These calculated values have been blurred a little, so none is exact

α-quartz SiO2, substitutional Ge on the Si sublattice paired with Sn substituting for Si
functional: approximate HSE06
remark: the host may rearrange around Ge_Si–Sn_Si(-2); a lower state of Ge_Si–Sn_Si(-2) may be missing
pair binding energy (Ge_Si(-1) + Sn_Si(-1) → Ge_Si–Sn_Si(-2)): 0.81 eV

alpha-GaN, 1NN complex of a single Li atom replacing Ga with one As atom in place of a host N atom
functional: approximate HSE06
remark: As_N–Li_Ga can rearrange into a lower defect
binding energy (attraction positive) for As_N(0) + Li_Ga(-1) → As_N–Li_Ga(-1): 1.3 eV

4H-SiC, O substituting for C beside Ga replacing a Si atom
functional: approximate HSE06
neutral-state association energy: 3.07 eV

zinc-blende InP [F-43m], 1NN complex of a single In vacancy with S on the P sublattice
functional: approximate HSE06
remark: S_P–v_In can rearrange into a lower defect; v_In can rearrange into a lower defect
binding energy for E_F pinned at the conduction band's bottom: 1.75 eV

monoclinic HfO2 [P21/c], S on O's site next to W on Hf's site
functional: approximate HSE06
remark: a level of S_O–W_Hf may be missing
binding energy in the neutral charge state: 0.97 eV

zinc-blende SiGe, Ga substituting for Si next to P on the Si site, an ordered alloy
functional: approximate HSE06
remark: Ga_Si–P_Si(0) can rearrange into a lower defect; P_Si(+1) can rearrange into a lower defect
binding energy of the pair in charge state 0: 0.3 eV

bixbyite Y2O3, Ca replacing an Y atom next to a vacant Y site
functional: approximate HSE06
remark: Ca_Y–v_Y(-4) may not be converged
charge-conserving binding energy for Ca_Y(-1) + v_Y(-3) → Ca_Y–v_Y(-4): -1 eV

diamond cubic Si [Fd-3m], chlorine atom at an interstitial site beside carbon substituting for silicon
functional: approximate HSE06
binding energy (attraction positive) for C_Si(0) + Cl_i(0) + e⁻ → C_Si–Cl_i(-1): 0.63 eV

wurtzite AlN, Hf on the Al sublattice paired with O occupying one N site at nearest-neighbour distance
functional: approximate HSE06
pair binding energy at total charge -2: 1.88 eV

Hf0.5Zr0.5O2 in hafnia's polar orthorhombic form, with Hf and Zr in alternate (001) planes, La on Zr's site next to a vacancy of O
functional: approximate HSE06
binding energy (positive if they attract) (La_Zr(-1) + v_O(-2) → La_Zr–v_O(-3)): 0.69 eV

diamond-cubic Ge, V_Ge defect adjacent to In at a site normally held by Ge
functional: approximate HSE06
binding energy (positive if they attract) (In_Ge(-1) + v_Ge(-2) → In_Ge–v_Ge(-3)): 1.04 eV

monoclinic ZrO2 [P21/c], Ge at a Zr site beside Ge substituting for Zr
functional: approximate HSE06
charge-conserving binding energy for Ge_Zr(-2) + Ge_Zr(0) → Ge_Zr–Ge_Zr(-2): 0.71 eV